* F-43m GaSb(110) on P4mm BaTiO3(100): ML-r2SCAN+rVV10 with HSE06 band edges E_v(GaSb) - E_v(BaTiO₃) 2.99 eV